Zr3In on Si(110), with segregated S by ML-r2SCAN -> interfacial energy -0.70 J/m²
aluminum phosphide (001) with a Ti$_{3}$Pt$_{5}$ overlayer by ML-r2SCAN -> interfacial energy 0.90 J/m²
NbRh on AlGaN2(0001) by ML-r2SCAN -> interfacial energy 0.65 J/m²
Ga$_{2}$AsSb(001) with a CaAg overlayer by ML-r2SCAN -> interfacial energy -1.13 J/m²
Zr2Cu on GaP(001) by ML-r2SCAN -> interfacial energy -1.24 J/m²
indium phosphide (110) with a Pd$_{2}$B overlayer by ML-r2SCAN -> interfacial energy 0.42 J/m²
H-terminated diamond(001) with a NbSn$_{2}$ overlayer by ML-r2SCAN -> interfacial energy 1.08 J/m²
cadmium sulfide (0001) with a Ta$_{5}$As$_{4}$ overlayer by ML-r2SCAN -> interfacial energy 0.42 J/m²